Pt3Sn(111) on ZnWO4(010) (wolframite structure) / ML-r2SCAN+rVV10 with HSE06 band edges / Schottky barrier height for electrons 1.0 eV
yttrium fluoride (010) (β-YF3 structure)–iron(110) interface / ML-r2SCAN+rVV10 with HSE06 band edges / Schottky barrier height for electrons 3.6 eV
strontium orthotitanate (001) (K2NiF4 structure)–rhodium(001) interface / ML-r2SCAN+rVV10 with HSE06 band edges / Schottky barrier height for electrons 0.8 eV
Rh(001) on LaPO4(001) (monazite structure) / ML-r2SCAN+rVV10 with HSE06 band edges / Schottky barrier height for electrons 3.7 eV
hafnium silicate (100) (zircon structure)–cerium(111) interface / ML-r2SCAN+rVV10 with HSE06 band edges / Schottky barrier height for electrons 2.0 eV
Ag(111) on Li-ended LiAlO2(101) (γ-LiAlO2 structure) / ML-r2SCAN+rVV10 with HSE06 band edges / Schottky barrier height for electrons 3.1 eV
Ca-terminated calcium zirconate (010) (orthorhombic perovskite structure)–AgMg(110) interface / ML-r2SCAN+rVV10 with HSE06 band edges / Schottky barrier height for electrons 1.6 eV
scandium phosphate (100) (zircon structure)–lead(111) interface / ML-r2SCAN+rVV10 with HSE06 band edges / Schottky barrier height for electrons 1.7 eV
niobium pentoxide (100) (B-type pentoxide structure)–Cu3Au(111) interface / ML-r2SCAN+rVV10 with HSE06 band edges / Schottky barrier height for electrons 0.3 eV
molybdenum trioxide (100) (molybdite structure)–hafnium(0001) interface / ML-r2SCAN+rVV10 with HSE06 band edges / Schottky barrier height for electrons 0.4 eV
gallium oxide (010) (β-gallia structure)–zirconium(0001) interface / ML-r2SCAN+rVV10 with HSE06 band edges / Schottky barrier height for electrons 0.4 eV
titanium dioxide (110) (rutile structure)–osmium(0001) interface / ML-r2SCAN+rVV10 with HSE06 band edges / Schottky barrier height for electrons 0.5 eV
Al(111) on MgWO4(010) (wolframite structure) / ML-r2SCAN+rVV10 with HSE06 band edges / Schottky barrier height for electrons 0.4 eV
tellurium dioxide (101) (paratellurite structure)–CuPd(110) interface / ML-r2SCAN+rVV10 with HSE06 band edges / Schottky barrier height for electrons 1.7 eV
Al3Sc(111) on YF3(010) (β-YF3 structure) / ML-r2SCAN+rVV10 with HSE06 band edges / Schottky barrier height for electrons 3.2 eV
Sr-terminated strontium hafnate (101) (orthorhombic perovskite structure)–chromium(110) interface / ML-r2SCAN+rVV10 with HSE06 band edges / Schottky barrier height for electrons 1.9 eV
CuZn(110) on CaTiO3(100) (orthorhombic perovskite structure) / ML-r2SCAN+rVV10 with HSE06 band edges / Schottky barrier height for electrons 0.2 eV
lead fluoride (111) (fluorite structure)–magnesium(0001) interface / ML-r2SCAN+rVV10 with HSE06 band edges / Schottky barrier height for electrons 1.5 eV
zirconia(210) (polar orthorhombic hafnia structure)–copper(111) interface / ML-r2SCAN+rVV10 with HSE06 band edges / Schottky barrier height for electrons 2.1 eV
zirconia(−111) (baddeleyite structure)–zirconium(0001) interface / ML-r2SCAN+rVV10 with HSE06 band edges / Schottky barrier height for electrons 1.0 eV
magnesium fluoride (100) (rutile structure)–bismuth(0001) interface / ML-r2SCAN+rVV10 with HSE06 band edges / Schottky barrier height for electrons 2.3 eV
tin dioxide (100) (rutile structure)–calcium(111) interface / ML-r2SCAN+rVV10 with HSE06 band edges / Schottky barrier height for electrons -0.7 eV
yttrium orthoaluminate (001) (orthorhombic perovskite structure)–titanium(0001) interface / ML-r2SCAN+rVV10 with HSE06 band edges / Schottky barrier height for electrons 2.5 eV
lithium carbonate (001) (zabuyelite structure)–scandium(0001) interface / ML-r2SCAN+rVV10 with HSE06 band edges / Schottky barrier height for electrons 1.9 eV